Learned estimates of DFT results for materials that may not exist (not simulated directly)

With an ML model of the study of a defect (r²SCAN, against HSE06's band edges), we obtain for the Ni interstitial in Cu1 Ga1 O1 S1 in No. 14 (remark: further charges may be stable) a mid-gap defect formation energy in the most favourable chemical-potential limit of 1.66 eV.
With an ML model of the study of a defect (r²SCAN, against HSE06's band edges), we obtain for a Mn substitutional on Ga in CaGa2O4 (calcium gallate) in No. 14 (remark: further charges may be stable) a mid-gap defect formation energy in the most favourable chemical-potential limit of 0.81 eV.
Calculations on interstitial H in Mg4Nb2O9 in P-3c1 (in the growth that favours it most) with ML-r²SCAN with HSE06 band edges (remark: further charges may be stable) yield a defect formation energy at mid-gap of 0.54 eV.
With ML-r²SCAN with HSE06 band edges, we obtain for a Li substitutional on Zn in Ag1 Ga1 Se4 Zn2 in No. 121 (optimal growth conditions for forming the defect) (remark: further charges may be stable) a defect formation energy at mid-gap of 0.05 eV.
With ML-r²SCAN with HSE06 band edges, we obtain for a missing F atom in ordered Mg0.5Zn0.5SbF5 in No. 15 (optimal growth conditions for forming the defect) (remark: further charges may be stable) a defect formation energy at mid-gap of 0.91 eV.
With ML-r²SCAN with HSE06 band edges, we obtain for a missing Ge atom in ordered BeGeAs0.5Sb1.5 in No. 5 (optimal growth conditions for forming the defect) (remark: further charges may be stable) a defect formation energy at mid-gap of 1.61 eV.
Calculations on a Pr substitutional on Sn in Ca2 Mn1 Sn9 Te12 in No. 65 (optimal growth conditions for forming the defect) with ML-r²SCAN+rVV10 with HSE06 band edges (remark: further charges may be stable) yield a defect formation energy at mid-gap of 0.63 eV.
With ML-r²SCAN+rVV10 with HSE06 band edges, we obtain for Hf on Se's site in HfGeSe3 in R-3 (in the growth that favours it most) (remark: further charges may be stable) a defect formation energy at mid-gap of 4.16 eV.
Calculations on an In substitutional on Ca in CaAl2O4 (monocalcium aluminate) in No. 62 with an ML model of the study of a defect (r²SCAN, against HSE06's band edges) (remark: further charges may be stable) yield a mid-gap defect formation energy in the most favourable chemical-potential limit of 0.84 eV.
With ML-r²SCAN+rVV10 with HSE06 band edges, we obtain for a F substitutional on Te in GeTe (germanium telluride) in No. 160 (optimal growth conditions for forming the defect) (remark: further charges may be stable) a defect formation energy at mid-gap of 1.60 eV.
Calculations on the F interstitial in B (boron) in No. 58 (optimal growth conditions for forming the defect) with ML-r²SCAN with HSE06 band edges (remark: further charges may be stable) yield a defect formation energy at mid-gap of 3.42 eV.
With ML-r²SCAN with HSE06 band edges, we obtain for La on Ba's site in BaTi(BO3)2 in P63/m (in the growth that favours it most) (remark: further charges may be stable) a defect formation energy at mid-gap of -0.93 eV.